Machine-learning estimates, not calculations

[estimated HSE06] α-quartz SiO2 in P3221, As on Si's site next to interstitial Cr (remark: shallow levels aren't counted): location of ε(+2/+1) above the valence band edge = 1.38 eV
[ML-predicted r2SCAN] Si3N4, Hf interstitial in the 0 charge state, β-phase: long-range migration barrier = 0.71 eV
[ML-HSE06] rhombohedral LaAlO3 in R-3c, complex of a phosphorus atom occupying an aluminum site and yttrium in place of one aluminum atom: neutral complex dissociation energy = 0.26 eV
[ML-predicted HSE06] anatase (TiO2), nearest-neighbor pair of iron in place of one titanium atom and a B_Ti substitution: association energy for B_Ti(-1) + Fe_Ti(0) → B_Ti–Fe_Ti(-1) = 0.23 eV
[surrogate HSE06] polar orthorhombic HfO2, P on Hf's site next to a vacancy of O (remark: shallow levels aren't counted): (+1/-1) level measured from the valence band maximum = 4.22 eV
[ML-HSE06] β-Ga2O3, N at an O site paired with an O_i interstitial (remark: shallow levels aren't counted): transition level above valence band (+3/+2) = 1.23 eV
[ML-estimated HSE06] alpha-Al2O3 in R-3c, Be on Al's site next to Na on Al's site: binding energy with the Fermi level at the conduction band's bottom = -0.78 eV
[ML-predicted HSE06] C in Fd-3m, Zn_C-C_i pair (remark: shallow levels aren't counted): transition level above valence band (0/-1) = 3.05 eV
[ML-HSE06] crystalline InGaZnO4, with Ga and Zn ordered in rows, Li atom occupying a Zn site next to Zr replacing an In atom: pair binding energy (Li_Zn(0) + Zr_In(+1) → Li_Zn–Zr_In(+1)) = 0.11 eV
[ML-predicted r2SCAN] ZrO2 in P21/c, Ru interstitial in charge state 0, monoclinic: diffusion barrier = 2.48 eV
[estimated HSE06] bulk 2H-MoS2, 1NN complex of the Zr-on-Mo substitution with one Al atom in place of a host Mo atom: binding energy (positive if they attract) (Al_Mo(-2) + Zr_Mo(-2) → Al_Mo–Zr_Mo(-4)) = -1.41 eV
[surrogate hybrid DFT (HSE06)] 4H-SiC, silicon-site vacancy neighboring vanadium on the carbon site (remark: shallow levels aren't counted): transition level above valence band (-1/-2) = 2.3 eV
[surrogate HSE06] 2H-WSe2 in P63/mmc, complex of interstitial Li and Zr occupying one W site at nearest-neighbour separation: binding energy associated with Zr_W(-2) + Li_i(+1) → Zr_W–Li_i(-1) = 0.89 eV
[ML-HSE06] MgO in Fm-3m, first-neighbour pair formed by interstitial Ni and N occupying one O site: energy lowering upon pairing, N_O(0) + Ni_i(+2) → N_O–Ni_i(+2) = 0.92 eV
[ML-HSE06] cubic BAs in F-43m, 1NN complex of a single Ni interstitial with substitutional S on the As site: pair binding energy (S_As(+1) + Ni_i(0) → S_As–Ni_i(+1)) = 0.12 eV
[ML-HSE06] wurtzite GaN in P63mc, first-neighbour pair formed by Y on the Ga sublattice and Y on the Ga sublattice: binding energy for Y_Ga(0) + Y_Ga(0) → Y_Ga–Y_Ga(0) = -0.11 eV
[ML-predicted HSE06] alpha-SnO in P4/nmm, nearest-neighbor pair of La substituting for Sn and Be on the Sn site: pair binding energy at total charge -1 = 0.77 eV
[estimated HSE06] Hf0.5Zr0.5O2 in hafnia's polar orthorhombic form, with Hf and Zr in alternate (001) planes, C_O-In_Hf complex: pair binding energy for a Fermi level at the host's own trapped hole's level = 1.21 eV
[estimated HSE06] bixbyite Sc2O3, F occupying one O site and Ga substituting for Sc on neighbouring sites (remark: shallow levels aren't counted): +1/-1 charge-state transition energy above the VBM = 4.83 eV
[surrogate HSE06] c-In2O3, Sr_In substitution paired with titanium on the indium site: binding energy of the pair in charge state 0 = 0.63 eV
[ML-predicted HSE06] wurtzite ZnO, interstitial Li paired with a single Zn interstitial at nearest-neighbour distance: binding energy (positive if they attract) (Li_i(+1) + Zn_i(+2) + 2 e⁻ → Li_i–Zn_i(+1)) = -0.32 eV
[ML-estimated HSE06] HfSiO4 in I41/amd, nearest-neighbour configuration of one Be atom in place of a host Hf atom and Mn occupying one Si site: fixed-charge binding energy for Be_Hf(-2) + Mn_Si(+1) → Be_Hf–Mn_Si(-1) = 1.87 eV
[ML-HSE06] Si in Fd-3m, Mn_int carrying total charge -1, diamond-cubic: migration barrier = 0.72 eV
[surrogate HSE06] BN in F-43m, substitutional F on the N site immediately neighbouring one H atom in an interstitial position (remark: shallow levels aren't counted): E(+1/0) − E_VBM = 4.67 eV
[ML-predicted r2SCAN] zinc-blende AlAs, mobile interstitial Te with charge -2: kinetic barrier to long-range diffusion = 1.32 eV
[surrogate HSE06] GaP, substitutional F on the P sublattice diffusing with a P vacancy, q = -1, zinc-blende: rate-limiting migration barrier = 2.63 eV
[surrogate HSE06] rutile GeO2, complex of C at an O site and S substituting for O: E_B (neutral) = 1.01 eV
[ML-predicted HSE06] zinc-blende CdTe, Ba on Cd's site next to interstitial H: reaction energy gain for Ba_Cd(0) + H_i(+1) → Ba_Cd–H_i(+1) = 0.26 eV
[ML-HSE06] zinc-blende GaAs, P_As-Zn_Ga pair: binding energy when E_F lies at the valence band's top = 0.06 eV
[ML-estimated HSE06] hexagonal La2O3, Ga_La substitutional defect and substitutional Sc on the La site side by side: binding energy (positive if they attract) (Ga_La(0) + Sc_La(0) → Ga_La–Sc_La(0)) = 0.23 eV
[ML-estimated HSE06] zinc-blende InP in F-43m, Ni_In-Te_P complex: charge-neutral pair binding energy = 1.67 eV
[surrogate HSE06] bixbyite Y2O3, C on the O sublattice and Al at a site normally held by Y on neighbouring sites: fixed-charge binding energy (q = -2) = 0.78 eV